# ML estimates for real and hypothetical materials (not first-principles results)

Ga2CS (I-42d), N_S center
functional: ML-HSE06 hybrid DFT
remark: further charges may be stable
(0/-) level relative to the valence band maximum: 0.19 eV

HfS2 (R-3m), Al_Hf center
functional: ML-HSE06 hybrid DFT
remark: further charges may be stable
(0/-) level relative to the valence band maximum: 0.18 eV

orthorhombic Zr3N4, Al_Zr center
functional: ML-r2SCAN with HSE06 band edges
remark: further charges may be stable
(0/-) level relative to the valence band maximum: 0.06 eV

GaZnON (Pca21), Li_Zn center
functional: ML-r2SCAN with HSE06 band edges
remark: further charges may be stable
(0/-) level relative to the valence band maximum: 0.98 eV

GaLi3K6Sb4 (P63/mmc), Sn_Ga center
functional: ML-HSE06 hybrid DFT
remark: further charges may be stable
(0/-) level relative to the valence band maximum: 1.14 eV

BeMgS2 (I-42d), Ni_Mg center
functional: ML-r2SCAN with HSE06 band edges
remark: further charges may be stable
(0/-) level relative to the valence band maximum: 2.87 eV

SiO2 (R3m), Br on O's site
functional: ML-HSE06 hybrid DFT
remark: further charges may be stable
(0/-) level relative to the valence band maximum: 5.32 eV

ScSbTe3 (Pnma), N on Te's site
functional: ML-r2SCAN+rVV10 with HSE06 band edges
remark: further charges may be stable
(0/-) level relative to the valence band maximum: 0.02 eV